Surrogate-model predictions

ML-predicted r2SCAN+rVV10 run on Fm-3m HoTe(100) on P4/nmm InBi(001) finished: work of separation = 0.69 J/m²
ML-predicted r2SCAN+rVV10 run on trigonal Pr₂O₂S(0001) on top of cubic CaO(100) finished: work of separation = 0.8 J/m²
ML-predicted r2SCAN+rVV10 run on orthorhombic Mo₂C(010) on top of orthorhombic BaBr₂(100) (remark: this method failed a lab check: work of separation) finished: work of separation = 1.34 J/m²
ML-predicted r2SCAN+rVV10 run on orthorhombic ZrPtGe(001) on top of tetragonal Hf₂Si(001) finished: work of separation = 4.11 J/m²
ML-predicted r2SCAN+rVV10 run on hexagonal Pt₂B(101̄0) on top of orthorhombic TiGe₂(111) finished: work of separation = 2.5 J/m²
ML-predicted r2SCAN+rVV10 run on cubic OsSi(100) on top of rhombohedral AgScO₂(011̄2) finished: work of separation = 1.99 J/m²
ML-predicted r2SCAN+rVV10 run on fcc Cu(100) on top of L12 ThRh₃(110) finished: work of separation = 3.62 J/m²
ML-predicted r2SCAN+rVV10 run on Zn(0001)–CaO(110) interface (remark: this method failed a lab check: a work of adhesion's change between two substrates) finished: work of separation = 1.3 J/m²
ML-predicted r2SCAN+rVV10 run on tetragonal Cr₅B₃(001) on top of D022 NbGa₃(001) finished: work of separation = 5.74 J/m²
ML-predicted r2SCAN+rVV10 run on Fm-3m RbF(100) on I4/mmm Ba2HfS4(001) finished: work of separation = 0.37 J/m²
ML-predicted r2SCAN+rVV10 run on monoclinic NbTe₂(201̄) on top of trigonal CaMg₂As₂(0001) (remark: this method failed a lab check: work of separation) finished: work of separation = 0.54 J/m²
ML-predicted r2SCAN+rVV10 run on Pm-3m FeNi3(110) on P63/mmc Ru(0001) finished: work of separation = 4.43 J/m²
ML-predicted r2SCAN+rVV10 run on cubic Fe(110) on top of β′-TaRu(111) finished: work of separation = 4.4 J/m²
ML-predicted r2SCAN+rVV10 run on bcc W(110) on top of orthorhombic Cu₂GeTe₃(010) finished: work of separation = 2.35 J/m²
ML-predicted r2SCAN+rVV10 run on Fm-3m Ni(110) on Fd-3m Bi2Ru2O7(100) finished: work of separation = 2.13 J/m²
ML-predicted r2SCAN+rVV10 run on 1T-PtTe₂(0001) on top of rhombohedral RbDyO₂(0001) (remark: this method failed a lab check: work of separation) finished: work of separation = 0.29 J/m²